Wherever a method is named below, the value is a machine-learned estimate of what it would give, not a calculation or measurement. Some random noise has been added.

The estimated DFT-r2SCAN functional places the interface segregation energy for the beryllium-on-Si substitution at the junction of a-Al₀.₆Hf₀.₄O₁.₇ and SiGe(001) (remark: an idealized interface; a learned potential made the glass) at -0.3 eV.
In this work, the best-site segregation energy (interface minus semiconductor interior) for arsenic occupying one Ge site where LaRh₃ meets Ge(001) (remark: an idealized interface) at the estimated DFT-r2SCAN level is -1.5 eV.
We report the estimated DFT-r2SCAN segregation energy (final minus initial energy as the dopant leaves the semiconductor interior for the best interface site) for one cobalt atom in an interstitial position in the interfacial region of Al/SiGe(001) (remark: an idealized interface) as -2.28 eV.
System: an extra boron atom between lattice sites located at the Si(001)/ZrW₂ (relaxed from COD 1540828) boundary (remark: an idealized interface); functional: estimated DFT-r2SCAN; segregation energy (energy change on moving the dopant from inside the semiconductor to its most stable interface site): about -3.84 eV.
Q: What is the estimated DFT-r2SCAN interface segregation energy (lowest-energy interface site minus semiconductor bulk site) for a single carbon atom replacing Ge at the interface that Ge(001) forms with Re (remark: an idealized interface)? A: -1.4 eV.
Within the estimated DFT-r2SCAN approximation, the energy of segregation (dopant at the optimal interface site minus dopant in the semiconductor) for palladium at an interstitial site at the Si(110) face beneath a layer of In (body-centred tetragonal) (remark: an idealized interface) takes the value -2.0 eV.
The estimated DFT-r2SCAN number for the bulk-to-interface transfer energy (dopant energy at the best interface site minus that in the semiconductor) of vanadium at an interstitial site at the plane of contact between NiGe and Si(110) (remark: an idealized interface) is -2.3 eV.
For the segregation energy (negative when the best interface site is more stable than a site inside the semiconductor) for an interstitial zirconium atom at the boundary between Ge(001) and a film of CoSi (FeSi type) (remark: an idealized interface), the estimated DFT-r2SCAN value is about -3.2 eV.
When a substitutional beryllium atom placed at the RhGe-on-Ge(001) interface (remark: an idealized interface) is treated with estimated DFT-r2SCAN, the interface segregation energy (referenced to the dopant inside the semiconductor, negative if the best interface site attracts it) is -0.7 eV.
With the estimated DFT-r2SCAN functional, the segregation energy per atom (most stable interface position minus a position inside the semiconductor) for phosphorus on a host lattice site at the BaSi/Si(001) interface (remark: an idealized interface) works out to about -1.8 eV.
Note that the estimated DFT-r2SCAN best-site segregation energy for indium on a host lattice site at the plane of contact between CaPb₃ and Si(001) (remark: an idealized interface) is -1.73 eV.
System: an extra copper atom between lattice sites at the junction of HfN and Si(001) (remark: an idealized interface); functional: estimated DFT-r2SCAN; segregation energy (energy change on moving the dopant from inside the semiconductor to its most stable interface site): about -1.7 eV.
Using estimated DFT-r2SCAN, we find that the interface segregation energy (referenced to the dopant inside the semiconductor, negative if the best interface site attracts it) for substitutional beryllium on the Si site at an interface site in the a-Ta₀.₆Si₀.₄O₂.₃/Si(001) stack (remark: an idealized interface; a learned potential made the glass) is -0.8 eV.
Density functional theory with estimated DFT-r2SCAN puts the segregation energy for an extra sulfur atom between lattice sites at the Li/Ge(111) interface (remark: an idealized interface) at -6.1 eV.
Property: minimum segregation energy (interface minus semiconductor interior, at the most favourable site); system: the Nb₃Ge/Ge(110) heterointerface hosting an interstitial manganese atom (remark: an idealized interface); estimated DFT-r2SCAN value: -3.5 eV.
